# Values estimated by a neural network

Compound & Symmetry & Functional & Remark & Result \\
\hline
amorphous Zr-B-Si (39 at.% B and 16 at.% Si, balance Zr) & - & ML-r2SCAN meta-GGA & a learned potential made the glass; the modulus is about 15% above a fully relaxed glass's & elastic modulus 174 GPa \\
CoAl2O4 & P-6c2 & ML-r²SCAN, quasi-harmonic to first order & - & average linear CTE at 300 K (r2SCAN) 6.0 10⁻⁶/K \\